Machine-learning estimates, not calculations

Calculations on BaNbO3 (100) (Pm-3m) with a Nb3Pt (100) (Pm-3n) overlayer with ML-estimated r2SCAN+rVV10 yield an ideal work of separation (W_sep) of 2.74 J m⁻².
Calculations on V (100) (Im-3m) with a WN (10-10) (P-6m2) overlayer with ML-estimated r2SCAN+rVV10 yield an ideal work of separation (W_sep) of 5.1 J m⁻².
Calculations on MgAu (100) (Pm-3m) with a Ta (110) (Im-3m) overlayer with ML-estimated r2SCAN+rVV10 yield an ideal work of separation (W_sep) of 3.31 J m⁻².
With ML-estimated r2SCAN+rVV10, we obtain for LaAlO3 (10−10) with an Al (111) overlayer (remark: this method failed a lab check: a work of adhesion's change between two substrates) a separation work of 1.05 J m⁻².
Calculations on CdO (100) (Fm-3m) with a Gd2BiO2 (001) (I4/mmm) overlayer with ML-estimated r2SCAN+rVV10 (remark: this method failed a lab check: work of separation) yield an ideal work of separation (W_sep) of 2.52 J m⁻².
Calculations on Ni (100) (Fm-3m) with a MoO2 (001) (P4_2/mnm) overlayer with ML-estimated r2SCAN+rVV10 yield an ideal work of separation (W_sep) of 2.6 J m⁻².
Calculations on Pm-3m HoHg(100) on Fd-3m MgIn2S4(100) with ML-estimated r2SCAN+rVV10 (remark: this method failed a lab check: work of separation) yield an ideal work of separation (W_sep) of 3.16 J m⁻².
With ML-estimated r2SCAN+rVV10, we obtain for Ga-ended Ti2GaC (0001) with a Fe (110) overlayer (remark: this method has passed no lab check, and failed one on pairs that react) a separation work of 3.97 J m⁻².
With ML-estimated r2SCAN+rVV10, we obtain for IrO2 (110) (P4_2/mnm) with a V3B2 (100) (P4/mbm) overlayer an ideal work of separation (W_sep) of 4.45 J m⁻².
With ML-estimated r2SCAN+rVV10, we obtain for Pd2Si (0001) (P-62m) with a V3Ge (111) (Pm-3n) overlayer an ideal work of separation (W_sep) of 4.65 J m⁻².
Calculations on Aem2 Ta3S2(010) on Fd-3m NdPt2(110) with ML-estimated r2SCAN+rVV10 yield an ideal work of separation (W_sep) of 1.6 J m⁻².
With ML-estimated r2SCAN+rVV10, we obtain for MgB-ended MgB2 (10−14) with a CuPd (110) overlayer (remark: this method has passed no lab check, and failed one on pairs that react) a separation work of 3.18 J m⁻².
Calculations on Ba2ZnBi2 (110) (Ibam) with a Hf2S (0001) (P6_3/mmc) overlayer with ML-estimated r2SCAN+rVV10 (remark: this method failed a lab check: work of separation) yield an ideal work of separation (W_sep) of 1.41 J m⁻².
With ML-estimated r2SCAN+rVV10, we obtain for SrZnO2 (001) (Pnma) with a HgCdO2 (010) (C2/m) overlayer an ideal work of separation (W_sep) of 1.46 J m⁻².
Calculations on BN (111)B (F-43m) with an YZn (111) (Pm-3m) overlayer with ML-estimated r2SCAN+rVV10 (remark: this method failed a lab check: work of separation) yield an ideal work of separation (W_sep) of 3.72 J m⁻².
Calculations on CaAg (010) (Cmcm) with an YbHg (110) (Pm-3m) overlayer with ML-estimated r2SCAN+rVV10 yield an ideal work of separation (W_sep) of 1.32 J m⁻².
Calculations on Sm2O2S (0001) (P-3m1) with a Pd3Te2 (110) (Cmcm) overlayer with ML-estimated r2SCAN+rVV10 (remark: this method failed a lab check: work of separation) yield an ideal work of separation (W_sep) of 0.72 J m⁻².
With ML-estimated r2SCAN+rVV10, we obtain for GaSb (110) (F-43m) with an YSb (100) (Fm-3m) overlayer (remark: this method failed a lab check: work of separation) an ideal work of separation (W_sep) of 0.58 J m⁻².
With ML-estimated r2SCAN+rVV10, we obtain for Ti5Si3 (10-11) (P6_3/mcm) with a LuRh2 (110) (Fd-3m) overlayer an ideal work of separation (W_sep) of 4.62 J m⁻².
With ML-estimated r2SCAN+rVV10, we obtain for Tm (0001) (P6_3/mmc) with an YMg (100) (Pm-3m) overlayer an ideal work of separation (W_sep) of 2.16 J m⁻².
With ML-estimated r2SCAN+rVV10, we obtain for VB (010) (Cmcm) with a HfW2 (100) (Fd-3m) overlayer an ideal work of separation (W_sep) of 4.98 J m⁻².
With ML-estimated r2SCAN+rVV10, we obtain for CaF2 (111) (Fm-3m) with a Pd3P2S8 (0001) (P-3m1) overlayer an ideal work of separation (W_sep) of 0.12 J m⁻².
Calculations on P-4m2 InGaP2(112) [zincblende (110)] on P4/nmm LaOF(100) with ML-estimated r2SCAN+rVV10 yield an ideal work of separation (W_sep) of 1.33 J m⁻².
With ML-estimated r2SCAN+rVV10, we obtain for NiB (111) (Cmcm) with a ZrAl3 (001) (I4/mmm) overlayer an ideal work of separation (W_sep) of 3.05 J m⁻².
With ML-estimated r2SCAN+rVV10, we obtain for P63/mmc Co(0001) on P6/mmm VB2(10-12) an ideal work of separation (W_sep) of 4.26 J m⁻².
Calculations on Fd-3m LaNi2(111) on P21/c Co2Al9(001) with ML-estimated r2SCAN+rVV10 yield an ideal work of separation (W_sep) of 2.55 J m⁻².
With ML-estimated r2SCAN+rVV10, we obtain for CaMg2Sb2 (0001) (P-3m1) with a La4Ti3O12 (0001) (R-3) overlayer an ideal work of separation (W_sep) of 1.19 J m⁻².
Calculations on ErMg (110) (Pm-3m) with a Ti6O (10-10) (P-31c) overlayer with ML-estimated r2SCAN+rVV10 yield an ideal work of separation (W_sep) of 2.77 J m⁻².
With ML-estimated r2SCAN+rVV10, we obtain for BN (111)B (F-43m) with a ZnGeO3 (0001) (R-3) overlayer an ideal work of separation (W_sep) of 2.44 J m⁻².
With ML-estimated r2SCAN+rVV10, we obtain for Li3TaO4 (001) (C2/c) with a SrNb4O6 (001) (P4/mmm) overlayer (remark: this method failed a lab check: work of separation) an ideal work of separation (W_sep) of 1.86 J m⁻².
With ML-estimated r2SCAN+rVV10, we obtain for BaCeO3 (001) (Pnma) with a WTe2 (001) (Pmn2_1) overlayer (remark: this method failed a lab check: work of separation) an ideal work of separation (W_sep) of 0.46 J m⁻².
Calculations on LaS (100) (Fm-3m) with a PtSi (100) (Pnma) overlayer with ML-estimated r2SCAN+rVV10 yield an ideal work of separation (W_sep) of 2.09 J m⁻².